Ga3Co6Ni (#139) / ML-r2SCAN meta-GGA / interband ε2 (1 eV) 29.7